Estimates, from a fitted model

For each compound: ML-estimated average atomic volume [Å³]; ML-estimated bulk modulus [gigapascals]
monoclinic GaH₇C₂OCl₄ (No. 14): 14.9, 8.2
Li₂₃Mn₂₉PO: 15.0, 48.4
SrYCuSeTe₂: 27, 44.5
K₀.₄Na₀.₆GaGe₂O₆: 12.4, 94
Eu₂B₅F₂₁: 12.8, 27.0
Cd₀.₃Zn₀.₇Se: 24, 60
HgBi₄I₆: 40, 19.4
RbVSe₂: 26, 34.4